Estimated by a model fitted to DFT

| crystal | symmetry | case | method | binding energy (positive if they attract) (Fe_Hf(0) + Sr_Hf(0) → Fe_Hf–Sr_Hf(0)) [eV] |
|---|---|---|---|---|
| polar orthorhombic HfO2 | Pca21 | Sr substituting for Hf beside a Fe atom occupying a Hf site | ML-HSE06 | 0.83 |